Surrogate-model predictions

Q: What does ML-predicted r2SCAN+rVV10 give for SiSe₂(100) (Ibam) grown on RbLuO₂(0001) (R3̄m)?
A: The work of separation is 0.17 J/m².

Task: estimate the ML-predicted r2SCAN+rVV10 result for LaGa₂(101̄2) (P6/mmm) grown on TiO₂(100) (P4₂/mnm) (remark: this method failed a lab check: work of separation).
Answer: work of separation 1.35 J/m²

Q: What does ML-predicted r2SCAN+rVV10 give for Fe₃Al₂Si₄(010) (Cmcm) grown on CaSb₂O₆(101̄1) (P3̄1m) (remark: this method failed a lab check: work of separation)?
A: The work of separation is 2.69 J/m².

Q: What does ML-predicted r2SCAN+rVV10 give for FePd(001) (P4/mmm) grown on Nb₃B₄(001) (Immm)?
A: The work of separation is 5.14 J/m².

Q: What does ML-predicted r2SCAN+rVV10 give for LaCrO₃(001) (Pnma) grown on Li₂O(111) (Fm3̄m)?
A: The work of separation is 0.78 J/m².

Task: estimate the ML-predicted r2SCAN+rVV10 result for Sc(0001) on NiGe(011) (MnP structure) (remark: this method has passed no lab check, and failed one on pairs that react).
Answer: work of separation 3.73 J/m²

Q: What does ML-predicted r2SCAN+rVV10 give for Ni₃S₂(101̄1) (R32) grown on Ti₂AlC(0001) (P6₃/mmc)?
A: The work of separation is 3.86 J/m².

Task: estimate the ML-predicted r2SCAN+rVV10 result for YH₂(111) (Fm3̄m) grown on GaP(111)B (F4̄3m) (remark: this method failed a lab check: work of separation).
Answer: work of separation 2.06 J/m²

Task: estimate the ML-predicted r2SCAN+rVV10 result for Fm-3m La(111) on Pnnm PtGe2(101).
Answer: work of separation 2.88 J/m²

Q: What does ML-predicted r2SCAN+rVV10 give for P63/mmc Sr(0001) on Fm-3m Pd(100)?
A: The work of separation is 2.96 J/m².

Q: What does ML-predicted r2SCAN+rVV10 give for Re(0001) (P6₃/mmc) grown on NdBO₃(011) (Pnma) (remark: this method failed a lab check: work of separation)?
A: The work of separation is 1.08 J/m².

Task: estimate the ML-predicted r2SCAN+rVV10 result for RuO₂(100) (P4₂/mnm) grown on CaI₂(0001) (P3̄m1) (remark: this method failed a lab check: work of separation).
Answer: work of separation 0.27 J/m²

Task: estimate the ML-predicted r2SCAN+rVV10 result for NbN(100) (Fm3̄m) grown on Ti₃AlC(100) (Pm3̄m).
Answer: work of separation 2.95 J/m²

Q: What does ML-predicted r2SCAN+rVV10 give for Fm-3m YH2(111) on P42/mnm IrO2(100)?
A: The work of separation is 4.28 J/m².

Task: estimate the ML-predicted r2SCAN+rVV10 result for PtCoO₂(0001) (R3̄m) grown on Al(100) (Fm3̄m).
Answer: work of separation 6.54 J/m²

Q: What does ML-predicted r2SCAN+rVV10 give for HoAs(100) (Fm3̄m) grown on CuAu₃(111) (Pm3̄m)?
A: The work of separation is 1.68 J/m².

Q: What does ML-predicted r2SCAN+rVV10 give for Fm-3m Cu(111) on Cmcm Zr3AlN(021)?
A: The work of separation is 3.54 J/m².

Q: What does ML-predicted r2SCAN+rVV10 give for AgIn₅Se₈(001) (P4̄2m) grown on Ga₂O₃(100) (C2/m)?
A: The work of separation is 0.33 J/m².

Q: What does ML-predicted r2SCAN+rVV10 give for C2/c GdNbO4(110) on Pnma SrCaGe(101)?
A: The work of separation is 1.71 J/m².

Task: estimate the ML-predicted r2SCAN+rVV10 result for P63/mmc NiSb(10-11) on R3m MoS2(0001) (remark: this method failed a lab check: work of separation).
Answer: work of separation 1.01 J/m²

Task: estimate the ML-predicted r2SCAN+rVV10 result for HfW₂(100) (Fd3̄m) grown on Pt₂Si(112) (I4/mmm).
Answer: work of separation 4.76 J/m²

Task: estimate the ML-predicted r2SCAN+rVV10 result for P63/mmc Ru(10-11) on C2/m Pt3Si(110).
Answer: work of separation 4.55 J/m²

Q: What does ML-predicted r2SCAN+rVV10 give for Fm-3m Rh(100) on Pm-3m TlBr(100) (remark: this method failed a lab check: work of separation)?
A: The work of separation is 1.05 J/m².

Task: estimate the ML-predicted r2SCAN+rVV10 result for Pt(111) (Fm3̄m) grown on NdNbO₄(010) (C2/c) (remark: this method failed a lab check: work of separation).
Answer: work of separation 1.03 J/m²